Estimates for ideal, clean interfaces

cubic Ir (111) grown on tetragonal Hf2Ge (211) was studied in ML-predicted r2SCAN+rVV10, where its interface separation energy equals 5 J m-2.
body-centered tetragonal In (110) grown on CaFe2O4-type SrY2O4 (100) was studied in ML-predicted r2SCAN+rVV10 (remark: this method failed a lab check: work of separation), where its interface separation energy equals 1.08 J m-2.